Ag₄GaVO₆ in P2₁ was studied in ML-r2SCAN, where its electronic permittivity by r2SCAN equals 5.50.

Within ML-r2SCAN, a single aluminum impurity atom in omega-phase titanium is found to have a heat of solution from its element of -0.91 eV.

Within ML-r2SCAN+rVV10, the Li₃AgGe(0001) surface in R3m is found to have a surface energy of 0.63 J/m2.

tetragonal ZnP₂(001) on top of orthorhombic Sr₂Nb₂O₇(010) was studied in ML-r2SCAN+rVV10 with HSE06 band edges, where its valence offset (film less substrate) equals 2.95 eV.

Within ML-r2SCAN+rVV10 with HSE06 band edges, a cubic TiN(100) contact on grossite CaAl₄O₇(111̄) (remark: this method failed a lab check) is found to have an electron barrier of 1.51 eV.

trigonal MgO₂H₂(0001) on a rhombohedral RbLuSe₂(112̄0) substrate, lattice match 2 was studied in ML-r2SCAN+rVV10 (remark: this method failed a lab check), where its work of separation equals 0.36 J/m².

vanadium(II) phosphate (V₃(PO₄)₂) in Cmce was studied in ML-HSE06, where its predicted band gap equals 3.82 eV.

M'-GdTaO₄(111̄) on top of post-perovskite CaPtO₃(001) was studied in ML-r2SCAN+rVV10 with HSE06 band edges (remark: 4f levels left out), where its valence offset (film less substrate) equals -1.27 eV.